A fitted model's guesses for real and hypothetical materials (not calculations)

La2NiPt3Si4 in #115 / ML-r2SCAN meta-GGA / intraband plasma frequency: 4.34 eV
Ca6Zn2In in #71 / ML-r2SCAN meta-GGA / intraband plasma frequency: 2.30 eV
Mn4Co8GaSi3 in #166 / ML-r2SCAN meta-GGA / intraband plasma frequency: 3.65 eV
W3Cr4 in #139 / ML-r2SCAN meta-GGA / intraband plasma frequency: 3.71 eV
Lu2Co7 in #166 / ML-r2SCAN meta-GGA / intraband plasma frequency: 3.25 eV
Ag3TaTe4 in #6 / ML-r2SCAN+rVV10 / intraband plasma frequency: 0.73 eV
La2Ir4CuGe3 in #115 / ML-r2SCAN meta-GGA / intraband plasma frequency: 3.29 eV
CaNiPt11 in #12 / ML-r2SCAN meta-GGA / intraband plasma frequency: 3.67 eV
Y7ScIn2Sn2N4 in #63 / ML-r2SCAN, from the Fermi surface / average Drude plasma frequency: 2.88 eV
MoPd14Cu in P4/mmm / ML-r2SCAN meta-GGA / intraband plasma frequency: 3.78 eV
Ca3Pt2Zn9 in #71 / ML-r2SCAN meta-GGA / intraband plasma frequency: 4.50 eV
Sr9LaNi5O20 in #65 / ML-r2SCAN meta-GGA / intraband plasma frequency: 1.35 eV
Ba2RhAu in #38 / ML-r2SCAN meta-GGA / intraband plasma frequency: 1.54 eV
CoNi3Be5 in #65 / ML-r2SCAN meta-GGA / intraband plasma frequency: 4.78 eV
Hf6AuSb2 in #225 / ML-r2SCAN meta-GGA / intraband plasma frequency: 2.97 eV
PdAu14Sn in #38 / ML-r2SCAN meta-GGA / intraband plasma frequency: 5.90 eV
VNbB2 in #38 / ML-r2SCAN, from the Fermi surface / average Drude plasma frequency: 4.20 eV
Li2NiIn in F-43m / ML-r2SCAN+rVV10 / intraband plasma frequency: 6.69 eV
Dy3Al8Fe16Si8B3 in #166 / ML-r2SCAN meta-GGA / intraband plasma frequency: 1.31 eV
SrAg3Co in #147 / ML-r2SCAN meta-GGA / intraband plasma frequency: 3.26 eV
Sc2Mg8Ag in #8 / ML-r2SCAN meta-GGA / intraband plasma frequency: 3.33 eV
MnAu3Sn4 in P3m1 / ML-r2SCAN meta-GGA / intraband plasma frequency: 5.12 eV
ScWB4 in P6/mmm / ML-r2SCAN meta-GGA / intraband plasma frequency: 6.23 eV
Ca4Au3In16 in #123 / ML-r2SCAN meta-GGA / intraband plasma frequency: 4.36 eV
MgCo5Pt4 in P4/mmm / ML-r2SCAN meta-GGA / intraband plasma frequency: 5.65 eV
Pd8Ga3 in P21212 / ML-r2SCAN meta-GGA / intraband plasma frequency: 3.11 eV
Ba4Y3In24Pd21 in #71 / ML-r2SCAN meta-GGA / intraband plasma frequency: 3.15 eV
Ni2CrAl in I4/mmm / ML-r2SCAN meta-GGA / intraband plasma frequency: 2.86 eV
LiLaAlGe2 in #119 / ML-r2SCAN meta-GGA / intraband plasma frequency: 4.11 eV
Zr2Te3S in P4mm / ML-r2SCAN, from the Fermi surface / average Drude plasma frequency: 1.37 eV
La7Co2Zn2 in Cmmm / ML-r2SCAN meta-GGA / intraband plasma frequency: 2.32 eV
Ba2NbSe6Si in #166 / ML-r2SCAN meta-GGA / intraband plasma frequency: 1.80 eV